{"compound": "solid solution of iodine in aluminum at a temperature of 750 K", "method": "ML-DFT-r2SCAN", "Gibbs free energy of grain boundary segregation [eV]": -1.77}
{"compound": "solid solution of gold in tantalum at a temperature of 900 K", "method": "ML-DFT-r2SCAN", "Gibbs free energy of grain boundary segregation [eV]": -0.52}